Estimated by a model fitted to DFT

ML-predicted r2SCAN+rVV10 run on RbCl (100)/SnO2 (110) finished: work of separation per unit area = 0.51 J m-2
ML-predicted r2SCAN+rVV10 run on PtGe (001)/hexagonal Si3N4 (10-10) (remark: this method failed a lab check: work of separation) finished: work of separation per unit area = 2.12 J m-2
ML-predicted r2SCAN+rVV10 run on VH2 (111)/Pt2Si (100) finished: work of separation per unit area = 2.3 J m-2
ML-predicted r2SCAN+rVV10 run on TaB2 (10-11)/Fe2B (101) finished: work of separation per unit area = 3.39 J m-2